Surrogate-model predictions

We ran ML-r2SCAN on vacancy-mediated As diffusion in ZnTe (space group F-43m) (zinc-blende, on Te's site, paired with a vacancy of Te, charge +3) and found that its rate-limiting migration barrier is 1.32 eV. We ran ML-HSE06 on Ta in place of one Zr atom beside Nb on the Zr site in monoclinic ZrO2 (remark: shallow levels aren't counted) and found that its (+1/0) level measured from the valence band maximum is 4.23 eV. We ran ML-predicted HSE06 on the S_Mo-H_i complex in bulk 2H-MoS2 (remark: shallow levels aren't counted) and found that its position of the 0/-1 level above the VBM is 0.71 eV. When Sn replacing a Si atom beside Ag replacing a Si atom in silicon is calculated with ML-predicted HSE06 (remark: shallow levels aren't counted), the thermodynamic charge transition level (+1/0) from the valence band is 0.2 eV. When S_N + V_N complex in charge state +4 in wurtzite AlN is calculated with ML-predicted HSE06, the migration enthalpy is 2.87 eV. We ran ML-predicted r2SCAN on Pd_i in charge state +2 in zinc-blende BAs and found that its migration barrier is 1.79 eV. When the interstitial Sn atom carrying total charge +4 in Sc2O3 (space group Ia-3) (bixbyite) is calculated with surrogate HSE06, the migration barrier is 2.16 eV. We ran ML-predicted HSE06 on a Be_Ga substitution paired with Se at an O site in beta-Ga2O3 (space group C2/m) and found that its binding energy (positive if they attract) (between neutral defects) is 1.28 eV. We ran ML-predicted r2SCAN on the I_Cu–V_Cu complex in Cu (fcc) and found that its kinetic barrier to long-range diffusion is 0.82 eV. When an interstitial C atom next to an extra N atom between lattice sites in alpha-quartz SiO2 (space group P3221) is calculated with estimated HSE06 (remark: shallow levels aren't counted), the E(+2/+1) − E_VBM is 0.25 eV. We ran surrogate HSE06 on an extra Na atom between lattice sites next to Al on the Hf sublattice in monoclinic HfO2 and found that its energy gain upon Al_Hf(0) + Na_i(+1) → Al_Hf–Na_i(+1) is 0.84 eV. When migration of interstitial N in Cu2O (space group Pn-3m) (cuprite, charge -1) is calculated with ML-HSE06, the migration energy is 1.4 eV.